Machine-learning estimates, not calculations

monoclinic HfO2, extra N atom between lattice sites adjacent to Fe on the Hf sublattice by ML-HSE06 → binding energy (positive if they attract) (between neutral defects) 2.48 eV